Provenance: each value below was estimated by a machine-learned model emulating the named method, and none was calculated or measured. Some random noise has been added.

Going by ML-HSE06, the pair binding energy (neutral charge states, negative if unbound) for Ru substituting for Si in the first coordination shell of a single Sn atom replacing Si in SiGe, ordered as zinc blende (the real alloy is random) should be about 0.5 eV.
The value we adopt for the ML-r2SCAN interfacial dopant segregation energy of the Mo interstitial at the boundary between Si(001) and a film of CuAl (remark: an idealized interface) is about -2.5 eV.
ML-r2SCAN puts the interfacial segregation energy for substitutional B at an interface site in the YGe/Si(110) stack (remark: an idealized interface) at about -1.4 eV.
The table lists the ML-r2SCAN relaxed work of separation (impurity left on the energetically preferred surface) for a film of Co(0001) on N-ended MoN(11-20) (δ-MoN structure) with 9.9 O atoms per square nanometre at the interface (remark: not checked against measurements) as 0.3 J/m2.
Checked the ML-HSE06 neutral binding energy (referenced to the two isolated neutral defects, positive if pairing is favoured) for a single Pt interstitial immediately neighbouring the La-on-Si substitution in SiGe (F-43m) and got about 1.90 eV.
Going by ML-HSE06, the interstitial detachment energy (cost of moving the added interstitial far from the cluster, all species neutral) for the defect in Ge made by adding Zn at an interstitial site to a vacancy with two B on neighbouring lattice sites should be 5.0 eV.
The value we adopt for the ML-r2SCAN+rVV10 interfacial work of separation of a layer of Al(001) on a substrate of MoSi2(001) (molybdenum disilicide structure) with 1.3e15 atoms/cm² of Si sandwiched between them (remark: this method has passed no lab check, and failed one on pairs that react) is about 2.16 J/m².
Note that the ML-r2SCAN segregation energy (negative when the best interface site is more stable than a site inside the semiconductor) for the Mn interstitial at the Lu/SiGe(001) interface (remark: an idealized interface) is about -1.5 eV.
For a single Se atom replacing Si at the interface of TaRh3 on Si(001) (remark: an idealized interface), we find the ML-r2SCAN segregation energy (negative when the best interface site is more stable than a site inside the semiconductor) to be about -1.4 eV.
ML-HSE06 puts the neutral binding energy (referenced to the two isolated neutral defects, positive if pairing is favoured) for the 1NN complex of interstitial Nb with H at an interstitial site in TiO2 (I41/amd) at 0.0 eV.
We report the ML-HSE06 complex binding energy (sum of the two neutral formation energies minus that of the neutral pair) for the nearest-neighbour pair of Ag on the Ce sublattice and Na at a site normally held by Ce in CeO2 as -0.32 eV.
Note that the ML-HSE06 defect-pair binding energy for a single Hf adatom with P on the S sublattice as its nearest neighbour in monolayer WS2 (remark: all defects neutral) is 1.9 eV.
